Calculated results with some random noise added

A pair made of vanadium at the Si position and a C interstitial in 4H-carborundum (P6_3mc) was studied in approximate hybrid DFT (HSE06), where its (2+/3+) defect level below the bottom of the conduction band equals 3.15 eV. Within approximate hybrid DFT (HSE06), interstitial O next to interstitial O in alpha-quartz SiO2 (P3221) is found to have a (0/+) defect level below the bottom of the conduction band of 7.34 eV. Within approximate hybrid DFT (HSE06), the Hf_Al–v_La complex in rhombohedral lanthanum aluminum oxide (R-3c) is found to have a (2-/-) defect level below the bottom of the conduction band of 5.18 eV. Within approximate hybrid DFT (HSE06), the Hf_Zr–Mg_Zr complex in baddeleyite (zirconium oxide) (remark: the host may rearrange around Hf_Zr–Mg_Zr(+1)) is found to have a (0/+) defect level below the bottom of the conduction band of 4.3 eV. The N_O–Zr_Sc complex in cubic scandium(III) oxide was studied in approximate hybrid DFT (HSE06) (remark: N_O–Zr_Sc(+5) has rearranged away from the named sites; N_O–Zr_Sc(+5) may not be converged), where its (3+/5+) defect level below the bottom of the conduction band equals 4.98 eV. The In_Ga–P_N complex in gallium mononitride (GaN) was studied in approximate hybrid DFT (HSE06), where its (+/2+) defect level below the bottom of the conduction band equals 2.74 eV. Within approximate hybrid DFT (HSE06), the Sr_Hf–Ti_Hf complex in hafnium dioxide (HfO2) (Pca2_1) is found to have a (4-/3-) defect level below the bottom of the conduction band of 0.36 eV. The C_Al–H_i complex in α-aluminium oxide (R-3c) was studied in approximate hybrid DFT (HSE06) (remark: C_Al–H_i(+2) may not be converged), where its (0/2+) defect level below the bottom of the conduction band equals 4.74 eV. The P_Si–v_Si complex in β-trisilicon tetranitride (P6_3/m) was studied in approximate hybrid DFT (HSE06) (remark: the host may rearrange around P_Si–v_Si(0); the host may rearrange around P_Si–v_Si(-1); P_Si–v_Si can rearrange into a lower defect), where its (-/0) defect level below the bottom of the conduction band equals 4.9 eV. Within approximate hybrid DFT (HSE06), the Be_Ga–Be_Ga complex in β-gallia is found to have a (-/0) defect level below the bottom of the conduction band of 2.52 eV.